These calculated values have been blurred a little, so none is exact

* monoclinic HfO2, complex of C on the O sublattice and the Zr-on-Hf substitution at nearest-neighbour separation: approximate HSE06 defect-pair binding energy for C_O(+4) + Zr_Hf(0) → C_O–Zr_Hf(+4) -0.21 eV